Estimated by a model fitted to DFT

Q: What does ML-estimated HSE06 give for As migration by the interstitial mechanism in GaN (space group P63mc) (wurtzite, charge +1)?
A: The migration barrier is 1.08 eV.